Estimated by a model fitted to DFT

crystal	method	remark	result
P4/mcc TaTe4(100) on I4/mcm V5Si3(100)	estimated r²SCAN+rVV10	-	work per unit area to separate the interface into two free surfaces 2.7 J/m2
strontium molybdate (112)/silver(111) interface	estimated r²SCAN+rVV10	this method failed a lab check: a work of adhesion's change between two substrates	reversible work per unit area to separate the interface into two free surfaces 0.6 J/m2
Ti-terminated Ti$_{2}$AlC(0001)/lanthanum(111) interface	estimated r²SCAN+rVV10	this method has passed no lab check, and failed one on pairs that react	reversible work per unit area to separate the interface into two free surfaces 2.8 J/m2
rhombohedral Bi$_{4}$Se$_{3}$(0001) grown on tetragonal tetrapalladium sulfide (110)	estimated r²SCAN+rVV10	-	work per unit area to separate the interface into two free surfaces 2 J/m2
C2/m CuAl(11-2) on P63/mmc NbSe2(0001)	estimated r²SCAN+rVV10	-	work per unit area to separate the interface into two free surfaces 1.2 J/m2
hexagonal ruthenium(0001) grown on hexagonal Sc$_{5}$Ge$_{3}$(10$\bar{1}$0)	estimated r²SCAN+rVV10	-	work per unit area to separate the interface into two free surfaces 4.2 J/m2
tetragonal trinickel phosphide (110) grown on delafossite cuprous chromite (1$\bar{1}$02)	estimated r²SCAN+rVV10	this method failed a lab check: work of separation	work per unit area to separate the interface into two free surfaces 1.5 J/m2
C15 ScNi$_{2}$(100) grown on fcc copper(111)	estimated r²SCAN+rVV10	-	work per unit area to separate the interface into two free surfaces 3.5 J/m2
Nb-terminated Nb$_{2}$AlC(0001)/iron(110) interface	estimated r²SCAN+rVV10	this method has passed no lab check, and failed one on pairs that react	reversible work per unit area to separate the interface into two free surfaces 5.1 J/m2
cubic ZrRh$_{3}$(100) grown on rhombohedral RbLuSe$_{2}$(10$\bar{1}$1)	estimated r²SCAN+rVV10	this method failed a lab check: work of separation	work per unit area to separate the interface into two free surfaces 1.5 J/m2
monoclinic lanthanum niobate (22$\bar{1}$) grown on tetragonal barium trisulfide (101)	estimated r²SCAN+rVV10	-	work per unit area to separate the interface into two free surfaces 1 J/m2
C15 ZrW$_{2}$(111) grown on tetragonal strontium orthotitanate (001)	estimated r²SCAN+rVV10	this method failed a lab check: work of separation	work per unit area to separate the interface into two free surfaces 1.4 J/m2